Surrogate-model predictions

Q: What does ML-estimated HSE06 give for Y substituting for Hf immediately neighbouring W on the Hf sublattice in polar orthorhombic HfO2 (remark: shallow levels aren't counted)?
A: The ε(0/-1) − E_V is 3.68 eV.

Q: What does ML-HSE06 give for W_int in the +3 charge state in monoclinic ZrO2?
A: The long-range migration barrier is 2.8 eV.

Task: estimate the estimated r2SCAN result for vacancy-mediated C_P (V_P partner) [-2] in GaP in F-43m (zinc-blende).
Answer: kinetic barrier to long-range diffusion 2.79 eV

Q: What does ML-predicted HSE06 give for a complex of interstitial Mn and interstitial Ni in hexagonal BN?
A: The defect-pair binding energy for Mn_i(+1) + Ni_i(+1) → Mn_i–Ni_i(+2) is 0.12 eV.

Task: estimate the ML-estimated HSE06 result for a complex of a vacancy on the gallium site and a nitrogen interstitial in wurtzite GaN.
Answer: binding energy (positive if they attract) (between neutral defects) 4.8 eV

Task: estimate the surrogate r2SCAN result for Sb migration by the interstitial mechanism in AlN in P63mc (wurtzite, charge +3).
Answer: migration energy 1.98 eV

Q: What does estimated HSE06 give for Te migration by the interstitial mechanism in C in Fd-3m (diamond-cubic, charge 0)?
A: The migration barrier is 6.03 eV.

Q: What does estimated HSE06 give for a single Cu atom replacing Si with an extra O atom between lattice sites as its nearest neighbour in α-quartz SiO2 in P3221?
A: The binding energy in the neutral charge state is 2.34 eV.